Estimated by a model fitted to DFT

ML-estimated HSE06 run on 4H-SiC (space group P63mc), interstitial Be next to interstitial Cl finished: pair binding energy (positive means attraction) for Beᵢ⁰ + Clᵢ⁺ ⇌ (Beᵢ–Clᵢ)⁺ = 1.42 eV
ML-HSE06 run on low quartz (SiO₂), Naᵢ–Liᵢ center finished: pair binding energy (positive means attraction) for Liᵢ⁻ + Naᵢ⁺ ⇌ (Liᵢ–Naᵢ)⁰ = 2.18 eV
estimated HSE06 run on diamond-cubic Ge (space group Fd-3m), Al on Ge's site next to interstitial N finished: pair binding energy (positive means attraction) for neutral defects = 1.32 eV
surrogate HSE06 run on w-AlN, W_Al–Hf_Al center finished: pair binding energy (positive means attraction) for neutral defects = 1.3 eV
surrogate HSE06 run on monoclinic ZrO2 (space group P21/c), C on Zr's site next to Si on Zr's site finished: pair binding energy (positive means attraction) for neutral defects = 1.09 eV
estimated HSE06 run on rutile SnO2 (space group P42/mnm), N on O's site next to interstitial Ni finished: pair binding energy (positive means attraction) for N_O⁴⁺ + Niᵢ²⁺ ⇌ (N_O–Niᵢ)⁶⁺ = -2.27 eV
ML-predicted HSE06 run on ordered Hf₀.₅Zr₀.₅O₂ (space group #7), K_Zr–Fe_Zr center, modeled as an ordered alloy finished: pair binding energy (positive means attraction) for Fe_Zr²⁻ + K_Zr³⁻ ⇌ (Fe_Zr–K_Zr)⁵⁻ = -0.57 eV
ML-estimated HSE06 run on ZrSiO₄ (space group #141), Ge_Si–Br_O center finished: pair binding energy (positive means attraction) for EF at the VBM = 0.26 eV
ML-estimated HSE06 run on sphalerite-type CdTe, C_Te–As_Te center finished: pair binding energy (positive means attraction) for As_Te⁻ + C_Te⁰ ⇌ (As_Te–C_Te)⁻ = 0.43 eV
ML-estimated HSE06 run on ZnGaInO₄ (space group #10), Oᵢ–Ta_In center, modeled as an ordered alloy finished: pair binding energy (positive means attraction) for EF at the VBM = -0.47 eV
ML-estimated HSE06 run on diamond cubic Si (space group Fd-3m), Ag on Si's site next to Bi on Si's site finished: pair binding energy (positive means attraction) for Ag_Si⁰ + Bi_Si⁺ ⇌ (Ag_Si–Bi_Si)⁺ = 0.38 eV
surrogate HSE06 run on 2H-MoS₂ (space group #194), Zn_Mo–Mg_Mo center finished: pair binding energy (positive means attraction) for neutral defects = 1.18 eV
ML-predicted HSE06 run on wurtzite ZnO (space group P63mc), Ag on Zn's site next to interstitial F finished: pair binding energy (positive means attraction) for neutral defects = 0.75 eV
surrogate HSE06 run on BN (space group F-43m), C on N's site next to interstitial Cu finished: pair binding energy (positive means attraction) for C_N⁻ + Cuᵢ²⁺ ⇌ (C_N–Cuᵢ)⁺ = 2.43 eV
ML-estimated HSE06 run on zincblende InP (space group #216), Sn_In–As_In center finished: pair binding energy (positive means attraction) for neutral defects = 0.14 eV
ML-HSE06 run on cubic GaAs, Liᵢ–Si_As center finished: pair binding energy (positive means attraction) for neutral defects = 1.72 eV
estimated HSE06 run on hexagonal La₂O₃ (space group #164), N_O–C_La center finished: pair binding energy (positive means attraction) for neutral defects = 3.61 eV
ML-predicted HSE06 run on 2H-WSe₂ (space group #194), Mnᵢ–Kᵢ center finished: pair binding energy (positive means attraction) for Kᵢ⁺ + Mnᵢ⁰ ⇌ (Kᵢ–Mnᵢ)⁺ = 0.07 eV
ML-predicted HSE06 run on β-Ga2O3 (space group C2/m), vacancy of O next to interstitial Li finished: pair binding energy (positive means attraction) for V_O²⁺ + Liᵢ⁺ ⇌ (V_O–Liᵢ)³⁺ = -0.56 eV
ML-predicted HSE06 run on 3C-GaP, Te_P–C_P center finished: pair binding energy (positive means attraction) for C_P⁻ + Te_P⁺ ⇌ (C_P–Te_P)⁰ = 0.46 eV
ML-HSE06 run on monoclinic HfO2 (space group P21/c), P on Hf's site next to interstitial F finished: pair binding energy (positive means attraction) for P_Hf⁺ + Fᵢ⁰ ⇌ (P_Hf–Fᵢ)⁺ = 0.58 eV
ML-predicted HSE06 run on sphalerite (ZnS), Ni_Zn–Be_Zn center finished: pair binding energy (positive means attraction) for Be_Zn⁰ + Ni_Zn⁰ ⇌ (Be_Zn–Ni_Zn)⁰ = 0.11 eV
ML-estimated HSE06 run on CuAu-I ordered In₀.₅Ga₀.₅As, Li_In–Ca_Ga center, modeled as an ordered alloy finished: pair binding energy (positive means attraction) for EF at the CBM = -0.46 eV
ML-predicted HSE06 run on CaF2 (space group Fm-3m), Ga on F's site next to Re on Ca's site finished: pair binding energy (positive means attraction) for Ga_F⁻ + Re_Ca⁰ ⇌ (Ga_F–Re_Ca)⁻ = 2.04 eV